Neural-network predictions for materials that may not exist (not calculations)

ML-r²SCAN run on Hf3La2 in Cmcm finished: sound velocity v_T (shear mode) = 1.77 km/s
ML-r²SCAN run on Zr2Sc9Y in P4/mmm finished: sound velocity v_T (shear mode) = 2.89 km/s
ML-r²SCAN run on Er5Ge2Te2 in Cmce finished: sound velocity v_T (shear mode) = 2.04 km/s
ML-r²SCAN run on CaGeCo in Imma finished: sound velocity v_T (shear mode) = 3.12 km/s
ML-r²SCAN run on Rh7Pt8FeNb7Ta in Amm2 finished: sound velocity v_T (shear mode) = 2.72 km/s
ML-r²SCAN run on AuRh3La in I4mm finished: sound velocity v_T (shear mode) = 2.09 km/s
ML-r²SCAN run on Rh9Cu2Al2Li3O23 in I4_1/amd finished: sound velocity v_T (shear mode) = 3.15 km/s
ML-r²SCAN run on Zr2V3Ni4 in Fm-3m finished: sound velocity v_T (shear mode) = 2.90 km/s
ML-r²SCAN+rVV10 run on Sr3SbAs in Pmmn finished: sound velocity v_T (shear mode) = 2.25 km/s
ML-r²SCAN run on MgInAlS4 in Imma finished: sound velocity v_T (shear mode) = 3.37 km/s
ML-r²SCAN run on Pt3RhIn in Cmcm finished: sound velocity v_T (shear mode) = 2.06 km/s
ML-r²SCAN run on Pt3CoMn2Ta4 in Cmcm finished: sound velocity v_T (shear mode) = 2.33 km/s
ML-r²SCAN+rVV10 run on PdFe2F8 in P-1 finished: sound velocity v_T (shear mode) = 2.42 km/s
ML-r²SCAN run on AlAg2F5 in P3m1 finished: sound velocity v_T (shear mode) = 1.84 km/s
ML-r²SCAN run on Al2PtIr in Pmc2_1 finished: sound velocity v_T (shear mode) = 2.56 km/s
ML-r²SCAN run on ZrAg2As2O6 in C2/m finished: sound velocity v_T (shear mode) = 2.07 km/s
ML-r²SCAN run on Rh2ZnHf in P4/mmm finished: sound velocity v_T (shear mode) = 2.60 km/s
ML-r²SCAN run on Nb2Au2Ca3Si4 in P-3m1 finished: sound velocity v_T (shear mode) = 2.83 km/s
ML-r²SCAN run on TaGaF6 in I-43d finished: sound velocity v_T (shear mode) = 1.018 km/s
ML-r²SCAN+U run on Ni2MgFe3C6O24 in R3 finished: sound velocity v_T (shear mode) = 3.46 km/s
ML-r²SCAN+rVV10 run on Cs4SiGeS6 in Cm finished: sound velocity v_T (shear mode) = 1.47 km/s
ML-r²SCAN run on Rh6Ru2Pd3Co3Fe6Al4 in Pmm2 finished: sound velocity v_T (shear mode) = 3.10 km/s
ML-r²SCAN run on SnIr2Ti2 in P4/mbm finished: sound velocity v_T (shear mode) = 2.51 km/s
ML-r²SCAN run on ZrP8Mn3 in R3m finished: sound velocity v_T (shear mode) = 4.52 km/s